Y3CrIn5 (P-62m, #189) | ML-r2SCAN meta-GGA | plasma frequency 2.52 eV
Sr5RhSn2 (I4/mcm, #140) | ML-r2SCAN+rVV10 | energy of formation -0.50 eV per atom
magnesium niobate (Pbcn, #60), point defect H_i | ML-HSE06 hybrid DFT (remark: further charges may be stable) | transition level above valence band (+1/0) 4.19 eV
strontium iodate (C2/c, #15) | ML-r2SCANh (remark: without LO-TO splitting) | top optical phonon 842 cm⁻¹
LiNpO2(CO3) (Pm, #6) | ML-r2SCAN and HSE06 | electronic permittivity 2.94
amorphous Ge–Sb–P–Te (18 at.% Ge, 25 at.% Sb, 15 at.% P and 42 at.% Te) | ML-r2SCAN+rVV10 (remark: a learned potential made the glass) | Young's modulus 26.8 GPa
Sn2CdUO6 (P21/c) | ML-r2SCAN meta-GGA (remark: without LO-TO splitting) | top optical phonon 720 cm⁻¹
CuS/Si(100) stack, with Ir segregated at the interface | ML-r2SCAN with HSE06 band edges (remark: this method failed a lab check) | electron barrier 0.43 eV
a-HfSiO4 with a CoTc metal gate | ML-r2SCAN meta-GGA (remark: a learned potential made the glass) | unrelaxed work of separation 1.40 J/m²
Yb2O2Te (C2/c), (310) surface | ML-r2SCAN meta-GGA | surface energy 0.68 J/m²
Ba3FeAsS7 (Pnma, #62) | ML-r2SCAN+rVV10 (remark: without LO-TO splitting) | top optical phonon 462 cm⁻¹
sodium triniobate (P21/c, #14), (001) facet | ML-r2SCAN meta-GGA | surface energy 0.76 J/m²
C23H14O (P-1, #2), (201) facet | ML-r2SCAN+rVV10 | ionization potential 5.19 eV
Ru (P63/mmc), dilute Ge solute | ML-r2SCAN meta-GGA | heat of solution from its element 0.22 eV
Rb2PaUS6 (Fm-3m, #225), point defect Ir_U, under the most favorable growth conditions for the defect | ML-r2SCAN with HSE06 band edges (remark: further charges may be stable) | formation energy with Fermi level in mid gap 1.42 eV
a-Al2O3 with a crystalline Zr3Zn metal gate | ML-r2SCAN meta-GGA (remark: a learned potential made the glass) | unrelaxed work of separation 3.51 J/m²
Y2RuIrIn (Imm2, #44) | ML-r2SCAN meta-GGA | predicted band gap 0.00 eV
Sc4Ti2Ge3Zr3 (C2/c) | ML-r2SCAN meta-GGA | predicted band gap 0.00 eV
NdCu2Si2C (P4/mmm, #123), (001) facet | ML-r2SCAN meta-GGA | adsorption energy of O by r2SCAN -1.90 eV
V2Ru2Ge (R-3m, #166) | ML-r2SCAN meta-GGA | resistivity at 300 K 17.5 μΩ cm
amorphous ZrCaLaOx (Zr:Ca:La = 55:27:18) | ML-r2SCAN+rVV10 (remark: a learned potential made the glass) | Young's modulus 105 GPa
Zn3SiW4O16 (I41/a, #88), (110) facet | ML-r2SCAN meta-GGA | surface energy 0.68 J/m²
V5Cr4Al (P4/mmm, #123) | ML-r2SCAN meta-GGA | plasma frequency 3.47 eV
RuPdAs6 (C2/m, #12), (20-1) facet | ML-r2SCAN meta-GGA | work function 4.96 eV
Ti8Rh3Pd (P4/mmm, #123) | ML-r2SCAN meta-GGA | predicted band gap 0.00 eV
ZrTiSbP (P63mc, #186) | ML-r2SCAN meta-GGA | plasma frequency 2.31 eV
amorphous Ge–Se–S (44 at.% Ge, 22 at.% Se and 34 at.% S) | an ML model of a learned potential | density 3.82 g/cm³
rock-salt PaAs(100) on a cubic BaZrO3(100) substrate | ML-r2SCAN+rVV10 (remark: this method failed a lab check) | work of separation 1.65 J/m²
amorphous Ge23Ag13Te54Se10 | ML-r2SCAN meta-GGA (remark: a learned potential made the glass) | static dielectric constant 27.9
Nd2Rh2Au4Ge (P4/mmm), (114) surface | ML-r2SCAN meta-GGA | work function 4.09 eV
LiCdGaTe3 (R3m, #160) | ML-r2SCAN meta-GGA | mean lattice thermal conductivity with one isotope of each element at 300 K by the Boltzmann equation in r2SCAN 3.9 W/(m K)
CaZrZn (I4/mmm, #139), (001) facet | ML-r2SCAN meta-GGA | work function 2.56 eV